# Neural-network predictions for real and hypothetical materials

Task: estimate the ML-PBEsol with spin–orbit coupling result for SnBi14Sb4 [P3m1].
Answer: resistivity at 300 K 66 μΩ cm

Q: What does ML-PBEsol give for triclinic AlAg3P2 [No. 1]?
A: The resistivity at 300 K is 56 μΩ cm.